Approximate values from a learned model for materials that may not exist:

ML-r2SCAN+rVV10 run on Rb4ZnBi2 [C2221], (110) surface finished: estimated gap at face = 0.79 eV
ML-r²SCAN run on Ga(SO3)F [P21/m], (100) surface finished: estimated gap at face = 4.13 eV
ML-r²SCAN run on Co2Ga4O9 [C2/m], (11-1) surface finished: estimated gap at face = 1.07 eV
ML-r2SCAN+rVV10 run on In2SeTe2 (103) [Imm2] finished: estimated gap at face = 1.07 eV
ML-r²SCAN run on CuF5Zn (11-1) [C2/c] finished: estimated gap at face = 0.86 eV
ML-r2SCAN+rVV10 run on Ge4I4O3Rb8S13Sb4 (100) [P1] finished: estimated gap at face = 2.33 eV
ML-r²SCAN run on GeNi (100) [P2_13] finished: estimated gap at face = 0.77 eV
ML-r2SCAN+U run on InO4W (100) [Cmmm] finished: estimated gap at face = 1.35 eV
ML-r²SCAN run on MgO6Sr2W (010) [P2_1/c] finished: estimated gap at face = 2.88 eV
ML-r²SCAN run on orthorhombic perovskite O3ScY (121) finished: estimated gap at face = 4.30 eV
ML-r²SCAN run on AlLiSi (110) [F-43m] finished: estimated gap at face = 0.22 eV
ML-r²SCAN run on K3La2Nb3O12 (10-10) [P-62m] finished: estimated gap at face = 2.04 eV
ML-r²SCAN run on Al2BiGa6Ge3Se7 (001) [I-42d] finished: estimated gap at face = 0.31 eV
ML-r²SCAN run on BaMoO6S (11-1) [P2_1/c] finished: estimated gap at face = 2.61 eV
ML-r²SCAN run on AuHg2InS4 (001) [I-42m] finished: estimated gap at face = 0.00 eV
ML-r²SCAN run on AgAsH6 [C2], (20-1) surface finished: estimated gap at face = 2.89 eV
ML-r²SCAN run on Ba6Li2O39Ti16 (001) [C2/m] finished: estimated gap at face = 3.03 eV
ML-r²SCAN run on CoGeSe (100) [Pbca] finished: estimated gap at face = 0.07 eV
ML-r²SCAN run on BiMgO5P (01-1) [P-1] finished: estimated gap at face = 3.76 eV
ML-r2SCAN+rVV10 run on AgCsS (001) [P4/nmm] finished: estimated gap at face = 1.24 eV
ML-r²SCAN run on Ca3O6W (21-34) [R-3] finished: estimated gap at face = 2.76 eV
ML-r2SCAN+rVV10 run on GeS2 (001) [I-42d] finished: estimated gap at face = 2.28 eV
ML-r2SCAN+rVV10 run on As2S6Sr3 (100) [P2_1/c] finished: estimated gap at face = 2.17 eV
ML-r2SCAN+rVV10 run on CaRbSSe2Y (001) [Cmcm] finished: estimated gap at face = 1.98 eV